{"compound": "LaGeTe", "space_group": "P4/nmm", "system": "(110) surface", "method": "ML-r2SCAN", "surface energy [J/m^2]": 0.4}
{"compound": "Ti4CoIn3", "space_group": "P3m1", "method": "ML-r2SCAN", "estimated bandgap energy [eV]": 0.0}